Machine-learning estimates, not calculations

{"formula": "cubic Si (110) on a scheelite-type CaZnF4 (001) substrate", "xc": "estimated r2SCAN+rVV10", "work of separation [J/m2]": 1.07}
{"formula": "cubic MgPd (110) on an orthorhombic RbO (011) substrate", "xc": "estimated r2SCAN+rVV10", "remark": "this method failed a lab check: work of separation", "work of separation [J/m2]": 0.49}
{"formula": "R32 Ni3S2(01-12) on Fm-3m Ag(100)", "xc": "estimated r2SCAN+rVV10", "work of separation [J/m2]": 1.91}
{"formula": "Cu3Au-type HfIr3 (100) on an orthorhombic NiGe (001) substrate", "xc": "estimated r2SCAN+rVV10", "work of separation [J/m2]": 4.13}